Estimates, from a fitted model

For each compound: ML-estimated lattice part of the thermal conductivity [W/(m K)]; ML-estimated thermal expansion coefficient α [ppm/°C]
AlAs0.5Sb0.5 [F-43m] | 29 4.4
CuHfP2 | 5.9 11
BiCsK | 0.41 35
Co0.4Eu0.96Fe3.6Sb11.94 | 1.5 14
Cu0.009Ag0.001Bi2Te2S | 0.9 16
CaZnSb2 | 1.3 16
AuHg3 | 0.72 27
RbInTe2 | 0.8 26